{"formula": "RuAl(110) on a NaI(110) substrate", "xc": "ML-r2SCAN+rVV10 with HSE06 band edges", "remark": "this method failed a lab check", "electron injection barrier [eV]": 1.6}
{"formula": "P6/mmm SrAg5(0001) on I41/amd TiO2(101)", "xc": "ML-r2SCAN+rVV10 with HSE06 band edges", "remark": "this method failed a lab check", "electron injection barrier [eV]": 0.1}
{"formula": "Fm-3m Ir(111) on I-42m Cu2CdSnTe4(001)", "xc": "ML-r2SCAN+rVV10 with HSE06 band edges", "remark": "this method failed a lab check", "electron injection barrier [eV]": 0.2}
{"formula": "Ti5Si3(10-10) on a Nb2O5(100) substrate", "xc": "ML-r2SCAN+rVV10 with HSE06 band edges", "remark": "this method failed a lab check", "electron injection barrier [eV]": 0.3}